Compound & Symmetry & System & Method & Result \\
\hline
Fe2W2O9 & P21/m & (001) surface & an ML model of the study of adsorption in HSE06 (starting from r²SCAN's structures) & ΔE$_{ads}$(OH) at the HSE06 level 2.53 eV \\
ordered Mg$_{0.25}$Hg$_{0.5}$Zn$_{0.25}$Te(103) surface & I$\bar{4}$2m, no. 121 & - & ML-RPBE & DFT (RPBE) adsorption energy for C* 4.59 eV \\